Learned estimates of DFT results for real and hypothetical materials (not simulated directly):

| compound | space group | method | result |
|---|---|---|---|
| yttrium scandate (YScO3) | P63cm, no. 185 | ML-r2SCAN | hole mass 2.69 m_e |
| Tl2Mg3PdO8 | R-3m | ML-r2SCAN | hole mass 2.49 m_e |
| Pb4H6Cl6O3 | C2/c, no. 15 | ML-r²SCAN+rVV10 | hole mass 2.78 m_e |
| Li2AgI3 | Pm-3m, no. 221 | ML-r²SCAN+rVV10, averaged at 300 K | mean hole mass 0.83 mₑ |
| Ac6Te2H12Se | R-3m | ML-r2SCAN | hole mass 0.86 m_e |
| Cd4Ba3Si3Te12Se | P-43n, no. 218 | ML-r2SCAN | hole mass 1.08 m_e |
| Na3Pb2NpS6 | C2/m, no. 12 | ML-r2SCAN | hole mass 1.66 m_e |
| RbLiZrS3 | P21/m | ML-r²SCAN+rVV10 | hole mass 1.24 m_e |
| Na2CaAl4Si4O16 | Iba2, no. 45 | ML-r2SCAN | hole mass 9.1 m_e |
| Ac3Al2RhO9 | P-3m1 | ML-r2SCAN | hole mass 3.5 m_e |
| C4H18Cl6Hg3N2O2S2 | P-1, no. 2 | ML-r²SCAN+rVV10 | hole mass 6.4 m_e |
| Rb2PuF6 | Immm, no. 71 | ML-r2SCAN | hole mass 33 m_e |
| C5H4O2Ta4 | P2, no. 3 | ML-r²SCAN+rVV10 | hole mass 1.72 m_e |
| Sc3O4F | Cmcm, no. 63 | ML-r2SCAN | hole mass 2.07 m_e |
| AcZrO2N | Pna21, no. 33 | ML-r2SCAN | hole mass 1.21 m_e |
| Rb2MnH28C32O11 | Cm | ML-r²SCAN+rVV10 | hole mass 33 m_e |